Values estimated by a neural network (not calculations):

Task: estimate the ML-r²SCAN result for a (01-15)-oriented surface of CdHfO3 (cadmium hafnate) (space group R3c).
Answer: E_surf 1.56 J/m^2

Task: estimate the ML-r²SCAN result for the (130) surface of BaNb4O6 (space group Pmc21).
Answer: E_surf 1.40 J/m^2

Q: What does ML-r²SCAN give for a (1 0 0)-oriented surface of Sc3Ir (space group Pnma)?
A: The E_surf is 1.41 J/m^2.

Q: What does ML-r2SCAN+rVV10 give for the (011) surface of NaLi2Ca9V3N12 (space group Pmc21)?
A: The E_surf is 1.23 J/m^2.

Task: estimate the ML-r²SCAN result for a (1 0 0)-oriented surface of Cs2Cd3Te4 (space group Ibam).
Answer: E_surf 0.24 J/m^2

Task: estimate the ML-r²SCAN result for a (1 1 3)-oriented surface of ScMnPdIn (space group P4/nmm).
Answer: E_surf 1.31 J/m^2

Task: estimate the ML-r²SCAN result for a (0 0 1)-oriented surface of Mg3Sb2 (magnesium antimonide) (space group I4_1/acd).
Answer: E_surf 0.49 J/m^2

Q: What does ML-r2SCAN+rVV10 give for a (1 0 2)-oriented surface of Rb4Tl4Hg3CdTe4 (space group P4mm)?
A: The E_surf is 0.34 J/m^2.

Q: What does ML-r²SCAN give for a (1 0 2)-oriented surface of HfZnP (space group P4/nmm)?
A: The E_surf is 1.04 J/m^2.

Task: estimate the ML-r²SCAN result for the (21-30) surface of LaFe2H6 (space group P6/mmm).
Answer: E_surf 0.99 J/m^2

Q: What does ML-r²SCAN give for a (01-12)-oriented surface of LaNi3Al9 (space group R32)?
A: The E_surf is 1.60 J/m^2.

Task: estimate the ML-r²SCAN result for a (1 1 2)-oriented surface of Sr6Ca18Al3AgP3Pd (space group Cmmm).
Answer: E_surf 0.57 J/m^2